ML-DFT (r2SCAN) predicts that Sc2Ti2Si3Bi2O2 in Cmmm has an absorption of a small sphere in water (700 to 1350 nm) of 5.15 μm²/μm³.

ML-DFT (r2SCAN) gives MgCoZn2 in Immm an absorption of a small sphere in water (700 to 1350 nm) of 4.21 μm²/μm³.

ML-DFT (r2SCAN) predicts that Zn5Pt4In2 in C2/m has an absorption of a small sphere in water (700 to 1350 nm) of 4.13 μm²/μm³.

ML-DFT (r2SCAN) gives TiAg₂Sb₇Mo₂ in C2/m an absorption of a small sphere in water (700 to 1350 nm) of 3.37 μm²/μm³.